Estimates, from a fitted model

For each compound: ML-estimated indentation hardness [GPa]; ML-estimated total thermal conductivity [W/(m K)]; ML-estimated volume per atom [Å³]; ML-estimated highest optical mode frequency [cm⁻¹]
ZnCrNi 3.4, 22.3, 12.5, 275
strontium scandate 9, 4.48, 12.6, 670
SrPrNa0.1Cu0.9Se3 2.3, 1.13, 26, 198
YbS3 [Pm-3m] 3.0, 2.48, 20, 462
TiAl0.1Ge1.9 6.1, 17.5, 16.1, 328
P12Fe3.53Sn1.47 10, 9.7, 14.7, 511
SrFeC2 7.7, 7.9, 15.2, 1178
Tl2BiSb2S7 0.62, 0.59, 26, 350
Co3Ge 5.2, 25.4, 11.4, 275
HfB4Ir4 15, 10.3, 11.3, 717
CuLi6O4 4.9, 4.92, 8.8, 687
SbAuSe [C2/c] 2.7, 1.27, 25, 199
V2.4Ge1.6 7.2, 5.4, 14.1, 349
Ta4OsC3 14, 26.8, 12.3, 633
NaSc6C3Cl7 3.7, 3.72, 18.8, 631
Nb5Pd3 3.4, 33.6, 16.5, 250
EuGaNiSe3 2.6, 1.27, 23, 263
ZnAg2 1.2, 206, 16.1, 170
Mo0.99Cr0.01N0.98 28, 26.7, 10.0, 571
AuPS 2.5, 2.89, 20, 536
CeOs2 6.4, 8.4, 18.6, 263
gallane [Fd-3m] 2.0, 6.1, 13.0, 2577
Y2Li4FeH12 3.7, 2.65, 8.8, 1467
Cs9NdS6 0.73, 0.491, 40, 231